# Approximate values from a learned model for real and hypothetical materials (not simulated directly)

[ML-r2SCAN meta-GGA] Lu3ZrGe [P-3m1]: transverse sound speed = 2.06 km/s
[ML-r2SCAN meta-GGA] Ca2Ga2Si2IrRu [P3221, trigonal]: transverse sound speed = 2.80 km/s
[ML-r2SCAN+rVV10] C7H5Br3O2 [P-1, triclinic]: transverse sound speed = 1.61 km/s
[ML-r2SCAN meta-GGA] Ca2VCo3 [P63/mmc, hexagonal]: transverse sound speed = 2.40 km/s